According to ML-r²SCAN+rVV10, a film of Ru5Si3(010) [Pbam] on Cu2GeS3(010) [Cc] (remark: this method failed a lab check) has a work of interfacial separation of 2.3 J/m².
At the ML-RPBE level, a (110)-oriented surface of cubic Zr6Au16Al7 (space group Fm-3m) shows a RPBE-calculated adsorption energy E_ads for CO of -1.9 eV.
At the ML-HSE06 with spin–orbit coupling level, InGaN (In content 37.5%)/ZnO, coherently strained to (10−10)-oriented GaN (remark: this method failed a lab check) shows a valence-band offset (first layer minus the second layer) of 0.3 eV.
At the ML-r²SCAN level, ScIr (space group Cmcm) shows a bare plasma frequency ω_pl of 2.6 eV.
At the ML-r²SCAN+rVV10 level, an As(01-12) contact to single-layer Bi2Se3 shows an energy per unit area to separate the interface into unrelaxed slabs of 0.3 J/m².
At the ML-r²SCAN level, K in Rh at 800 K shows a grain boundary segregation free energy of -1.7 eV.
According to ML-r²SCAN+rVV10, the (0001) surface of CaAgBi (space group P63/mmc) has a work function φ of 1.9 eV.
According to ML-r²SCAN, the (01-12) surface of Np2Mn4Be2Zn4Ni2Hg (space group R3m) has a *OH adsorption energy ΔE from r2SCAN of -1.7 eV.
At the ML-r²SCAN level, a TaB2/Si(111) stack, with Zr segregated at the interface shows an interface energy per unit area of 0.7 J/m².
At the ML-HSE level, Sb at the K position (Sb_K) in monoclinic KRbSn2Br4F2 (space group Cc) (remark: further charges may be stable) shows a (0/-1) acceptor level above the valence band of 2.4 eV.
According to ML-HSE06 with spin–orbit coupling, In0.3125Ga0.6875As0.6875P0.3125/AlAs, coherently strained to (001)-oriented InP (remark: this method failed a lab check) has a conduction-band offset (second layer minus the first layer) of 0.4 eV.
At the ML-r²SCAN level, La and Ti on each other's sites in La4Ti2Cr (space group I41/amd) (charge: 0) shows a site-exchange energy for two neighboring atoms of 0.9 eV.
According to ML-r²SCAN, a single Nb ↔ As site swap in rhombohedral BaNb2As2O11 (space group R-3m) (charge: 0) has a site-exchange energy for two neighboring atoms of 1.1 eV.
According to ML-DD-r²SCANH with spin-orbit coupling, trigonal Li2Ba2Mg2SiTeSe2 (space group P-3m1) has a predicted electronic band gap of 1.3 eV.
According to ML-r²SCAN+rVV10 with HSE06 band edges, LaOS(111) [Cmce] grown on ZnGa2O4(100) [Fd-3m] has a valence-band offset (film minus the substrate) of 3.3 eV.
According to ML-r²SCAN+rVV10, a (11-20)-oriented surface of rhombohedral Pb3Y2Te3 (space group R-3) has a work function φ of 3.9 eV.
At the ML-r²SCAN+rVV10 level, a TaC(100) contact to single-layer BiOCl shows an energy per unit area to separate the interface into unrelaxed slabs of 0.5 J/m².
According to ML-HSE, CoNbF6 (space group Fm-3m) has a high-frequency relative permittivity of 2.2.
According to ML-HSE06 with spin–orbit coupling, Si0.5Ge0.375Sn0.125/Al0.375Ga0.625As0.4375P0.5625, coherently strained to (110)-oriented Ge (remark: this method failed a lab check) has a conduction-band offset (second layer minus the first layer) of 0.4 eV.
According to ML-r²SCAN, rhombohedral Zr3Ir4 (space group R-3) has a predicted electronic band gap of 0.0 eV.
At the ML-r²SCAN level, crystalline Ta3Ni on amorphous Al2O3 (remark: a learned potential made the glass; this method failed a lab check) shows a metal gate effective work function of 4.0 eV.
According to ML-r²SCAN, the crystalline NbHfN2–a-SiO2 interface (remark: a learned potential made the glass; this method failed a lab check) has a metal gate effective work function of 4.7 eV.
According to ML-r²SCAN, orthorhombic Ba2Mn5Ge3PPd3 (space group Pmm2) has an incompressibility of 66 GPa.
According to ML-r²SCAN, a Pd2Ga/AlN(000-1) stack has an interface energy per unit area of 2.2 J/m².